Machine-learning estimates, not calculations

formula & space group & case & theory & remark & result \\
\hline
4H-SiC & - & pair made of Cu substituting for C and a C vacancy & estimated HSE06 & shallow levels aren't counted & E(−/2−) - E_VBM 2.71 eV \\
C-type Sc2O3 & - & pair made of Ca substituting for Sc and F substituting for O & surrogate HSE06 & shallow levels aren't counted & E(0/−) - E_VBM 5.57 eV \\
α-Al2O3 & - & pair made of Hf substituting for Al and Y substituting for Al & ML-estimated HSE06 & shallow levels aren't counted & E(+/0) - E_VBM 6.46 eV \\
β-Si3N4 & - & pair made of Be substituting for Si and interstitial H & ML-HSE06 & shallow levels aren't counted & E(0/−) - E_VBM 0.49 eV \\
ZnO & - & pair made of Al substituting for Zn and C substituting for O & estimated HSE06 & shallow levels aren't counted & E(+/0) - E_VBM 1.19 eV \\
MgO & - & pair made of C substituting for O and interstitial H & surrogate HSE06 & shallow levels aren't counted & E(3+/+) - E_VBM 1.7 eV \\
c-In2O3 & - & pair made of Be substituting for In and F substituting for O & estimated HSE06 & shallow levels aren't counted & E(+/0) - E_VBM 0.75 eV \\
cubic BAs & F-43m & pair made of Sn substituting for B and a native As interstitial & ML-HSE06 & shallow levels aren't counted & E(+/0) - E_VBM 0.51 eV \\
monoclinic Ga2O3 & - & pair made of Mo substituting for Ga and interstitial N & estimated HSE06 & shallow levels aren't counted & E(+/0) - E_VBM 2.65 eV \\
AlN & - & pair made of a native N interstitial and interstitial Ni & ML-HSE06 & shallow levels aren't counted & E(+/0) - E_VBM 2.46 eV \\
ferroelectric orthorhombic HfO2 & - & pair made of F substituting for O and interstitial Cu & surrogate HSE06 & shallow levels aren't counted & E(2+/0) - E_VBM 4.67 eV \\
GaP & - & pair made of Cl substituting for P and Zn substituting for Ga & ML-predicted HSE06 & shallow levels aren't counted & E(0/−) - E_VBM 1.96 eV \\
α-quartz SiO2 & P3221 & F on O's site next to Na on Si's site & surrogate HSE06 & shallow levels aren't counted & E(0/−) - E_VBM 2.33 eV \\
diamond-cubic Ge & Fd-3m & Hf on Ge's site next to Zn on Ge's site & estimated HSE06 & shallow levels aren't counted & E(0/−) - E_VBM 0.07 eV \\
monoclinic InGaZnO4 & P2/m & pair made of P substituting for In and Sn substituting for Ga, chemically ordered alloy & ML-predicted HSE06 & shallow levels aren't counted & E(3+/+) - E_VBM 2.45 eV \\
Si & - & pair made of Pd on a lattice site and interstitial vanadium & ML-estimated HSE06 & shallow levels aren't counted & E(2+/+) - E_VBM 0.04 eV \\
zircon-type HfSiO4 & - & pair made of Mg substituting for Hf and Nb substituting for Si & surrogate HSE06 & shallow levels aren't counted & E(−/2−) - E_VBM 5.42 eV \\
Si2N2O & Cmc21 & F on N's site next to Ti on Si's site & ML-estimated HSE06 & shallow levels aren't counted & E(2−/3−) - E_VBM 6.12 eV \\
hexagonal La2O3 & - & pair made of Y substituting for La and interstitial Be & surrogate HSE06 & shallow levels aren't counted & E(2+/0) - E_VBM 4.02 eV \\
rhombohedral LaAlO3 & - & pair made of Ga substituting for Al and W substituting for Al & surrogate HSE06 & shallow levels aren't counted & E(+/0) - E_VBM 4.51 eV \\
2H-WS2 & - & pair made of Ga substituting for W and interstitial Cr & ML-estimated HSE06 & shallow levels aren't counted & E(0/−) - E_VBM 0.44 eV \\
cubic CaF2 & - & pair made of C substituting for F and Cu substituting for Ca & ML-predicted HSE06 & shallow levels aren't counted & E(4+/2+) - E_VBM 3.59 eV \\
wurtzite GaN & P63mc & K on Ga's site next to K on Ga's site & ML-estimated HSE06 & shallow levels aren't counted & E(0/2−) - E_VBM 1.61 eV \\
h-BN & - & pair made of Be substituting for B and F substituting for N & estimated HSE06 & shallow levels aren't counted & E(0/−) - E_VBM 4.19 eV \\
2H-MoS2 & P63/mmc & C on Mo's site next to Ge on Mo's site & ML-predicted HSE06 & shallow levels aren't counted & E(−/2−) - E_VBM 0.63 eV \\
cubic ZnS & - & pair made of Sn substituting for Zn and Ti substituting for Zn & surrogate HSE06 & shallow levels aren't counted & E(4+/3+) - E_VBM 0.45 eV \\
monoclinic ZrO2 & P21/c & La on Zr's site next to Re on Zr's site & surrogate HSE06 & shallow levels aren't counted & E(0/−) - E_VBM 3.88 eV \\
tetragonal ZrSiO4 & I4_1/amd & pair made of interstitial C and interstitial Cu & ML-predicted HSE06 & shallow levels aren't counted & E(5+/3+) - E_VBM 2.25 eV \\
α-quartz GeO2 & P3_121 & pair made of Lu substituting for Ge and Sn substituting for Ge & ML-predicted HSE06 & shallow levels aren't counted & E(+/0) - E_VBM 1.13 eV \\
diamond (C) & - & pair made of interstitial Cr and interstitial H & ML-estimated HSE06 & shallow levels aren't counted & E(+/0) - E_VBM 3.45 eV \\
monoclinic ordered Hf0.5Zr0.5O2 & Pc & pair made of Mn substituting for Hf and W substituting for Hf, chemically ordered alloy & ML-predicted HSE06 & shallow levels aren't counted & E(4−/5−) - E_VBM 5.34 eV \\
GaAs & - & pair made of Cu substituting for Ga and interstitial Ni & ML-HSE06 & shallow levels aren't counted & E(−/2−) - E_VBM 0.88 eV \\